Surrogate-model predictions

At the surrogate HSE06 level, Li substituting for B beside a Ga_B substitution in cubic BN shows a charge-conserving binding energy for Ga_B(0) + Li_B(0) → Ga_B–Li_B(0) of 0.51 eV. According to ML-predicted HSE06, the Si_Zr substitutional defect next to one Zn atom in place of a host Zr atom in monoclinic ZrO2 has a defect-pair binding energy for Si_Zr(-1) + Zn_Zr(-2) → Si_Zr–Zn_Zr(-3) of 0.28 eV. According to ML-predicted HSE06, the complex formed by vanadium in an interstitial position and Be incorporated on the Al sublattice in rhombohedral lanthanum aluminium oxide has a complex binding energy (Be_Al⁻¹ + vanadium_i⁺² ⇌ (Be_Al-vanadium_i)⁺¹, energy cost of separating the pair) of 1.14 eV. According to ML-predicted HSE06, Mo on the Ga sublattice in the first coordination shell of substitutional Ca on the Ga site in β-Ga2O3 has a binding energy when E_F lies at the conduction band's bottom of 0.06 eV.